Estimates, from a fitted model

Typical ML-estimated C11 of La0.96Nd0.04CoO3 (lanthanum neodymium cobalt oxide): 224 GPa